# Approximate values from a learned model for possibly hypothetical materials

[ML-r2SCAN] Tb₆PrTl₃Fe₃Ni₉ [Immm]: bulk modulus B0 = 94 GPa
[ML-HSE06 with spin-orbit coupling where it matters, over all directions] HfZr₂O₆ [Pbca]: electron effective mass = 1.9 m_0
[an ML model of a dielectric-dependent hybrid + spin-orbit coupling] interface of PbHfO₃ with BaₓCa₁₋ₓHfO₃ (x = 0.5), coherently strained to (001)-oriented SrHfO₃ (remark: this method failed a lab check): conduction band offset Ec(Ba₀.₅Ca₀.₅HfO₃) − Ec(PbHfO₃) = 1.4 eV
[ML-r2SCAN] YTm₄Os [Pmma]: E_form = -0.2 eV per atom